These calculated values have been blurred a little, so none is exact

compound  symmetry  case  method  remark  result
MgO  Fm-3m  Mg vacancy beside a Na atom occupying a Mg site  approximate HSE06  -  transition level above valence band (-1/-2) 1.32 eV
monoclinic ZrO2  P21/c  nearest-neighbour pair of a vacant O site and the F_O substitutional defect  approximate HSE06  -  complex binding energy, F_O(+1) + v_O(+1) → F_O–v_O(+2) 0 eV
4H-silicon carbide  -  vacancy on the C sublattice paired with a vanadium atom occupying a Si lattice site  approximate HSE06 hybrid DFT  -  transition level below conduction band (+2/+1) 2.72 eV
o-HfO2  Pca21  1NN complex of the Al_Hf substitutional defect with the H interstitial  approximate HSE06  -  neutral binding energy 5.31 eV
Hf0.5Zr0.5O2 in hafnia's polar orthorhombic form, with Hf and Zr in alternate (001) planes  -  substitutional La on the Hf sublattice next to La replacing a Hf atom  approximate HSE06  the host may rearrange around La_Hf–La_Hf(0); La_Hf–La_Hf can rearrange into a lower defect  binding energy of the 0 complex 0.61 eV
alpha-Al2O3  R-3c  Ga on Al's site  approximate HSE06  -  +1/0 charge-state transition energy above the VBM 0.18 eV
zinc-blende SiGe  F-43m  Sn at a site normally held by Ge with substitutional Sn on the Ge site as its nearest neighbour, an ordered alloy  approximate HSE06  Sn_Ge–Sn_Ge(0) can rearrange into a lower defect; Sn_Ge(0) can rearrange into a lower defect  binding energy evaluated at the valence band's top -0.35 eV